# Values estimated by a neural network (not simulated directly)

[ML-r²SCAN] Sc3Hf2SiC6 (C2/m): rigidity modulus = 133 GPa
[ML-HSE06] C7H10N2O (#6): electronic part of the relative permittivity (εel) = 2.64
[ML-r2SCAN with HSE06 band edges] La2WO6 (#19), Ca substitutional on La, in the growth environment that most promotes this defect (remark: further charges may be stable): formation energy for EF in the middle of the band gap = 0.34 eV
[ML-r²SCAN] WOCl2Br (P42/mnm), (110) surface: ionisation energy = 6.57 eV
[ML-HSE06 + spin-orbit coupling] CdTe–CdxMg1−xTe (x = 0.4375) heterointerface, strained to CdTe (110) (remark: this method failed a lab check): conduction band offset ΔEc (positive if lower in CdTe) = 0.48 eV
[ML-r2SCAN+rVV10] a-Ge-S-Se (23 at.% S and 23 at.% Se, balance Ge) (remark: a learned potential made the glass): ΔEf = -0.10 eV/atom
[ML-r²SCAN] Nb14WFe (P4/mmm): intrinsic resistivity at 300 K = 22.1 uOhm cm
[ML-r2SCANh] K2CdSnTeSeO2 (#9) (remark: without LO-TO splitting): highest phonon wavenumber at q = 0 (without LO–TO splitting) = 636 cm^-1
[ML-r2SCAN+rVV10] K2Be3Te6PtPb (P42/mmc): CBM effective mass = 0.39 m_e
[ML-r²SCAN] Y6C4Te (Pnma): intrinsic resistivity at 300 K = 143 uOhm cm
[ML-r2SCAN+rVV10] amorphous In39Zn38Cr23 oxide (remark: a learned potential made the glass): mass density (ρ) = 5.98 g/cm³
[ML-r2SCAN+rVV10] Tl(0001) on BaWO4(101) (scheelite structure) (remark: this method failed a lab check): ideal work of separation = 0.36 J/m²
[ML-r2SCAN+rVV10 with HSE06 band edges] NbAs (101) (I41md)/InGaN2 (010) (Pmc21) [wurtzite (10-10)] interface (remark: this method failed a lab check): Schottky barrier height for electrons = -0.14 eV
[an ML model of a learned potential] a-Y14.7Si14.3Sc10.7O47.7N12.7: mass density (ρ) = 4.02 g/cm³
[ML-r²SCAN] Li2Ga3PbS3O4 (#15): electronic part of the relative permittivity (εel) = 4.95
[ML-r²SCAN] crystalline YZr on a ZrO2 substrate (remark: a learned potential made the glass): unrelaxed work of separation = 4.62 J/m²
[ML-r²SCAN] BaY2O4 (Fd-3m) (remark: without LO-TO splitting): highest phonon wavenumber at q = 0 (without LO–TO splitting) = 560 cm^-1
[ML-PBEsol+U] LaTiO3 (lanthanum titanium trioxide) (#62): electronic part of the relative permittivity (εel) = 6.02
[ML-r2SCAN with hybrid band edges] Pr0.7Ti0.3O1.65/GaN interface (remark: a learned potential made the glass; this method failed a lab check; 4f levels left out): conduction band discontinuity (Pr0.7Ti0.3O1.65 minus GaN) = 1.58 eV
[ML-HSE06] Cs3SnTe9As7 (#20): electronic part of the relative permittivity (εel) = 7.95
[ML-r2SCAN+rVV10] Bi5Cu4Sc10S20 (#63): rigidity modulus = 34.7 GPa
[ML-r2SCAN+U] Nb6V3O11 (#8): E_form = -2.43 eV/atom
[ML-r2SCAN+rVV10] amorphous Si62B28Sb10 oxide (remark: a learned potential made the glass): Young's modulus = 48.5 GPa
[an ML model of a dielectric-dependent hybrid + spin-orbit coupling] β-(AlxGa1−x)2O3 (x = 0.375)–β-AlxIn1−xGaO3 (x = 0.75) heterointerface, strained to β-Al2O3 (010) (remark: this method failed a lab check): conduction band offset ΔEc (positive if lower in β-Al0.75Ga1.25O3) = -0.36 eV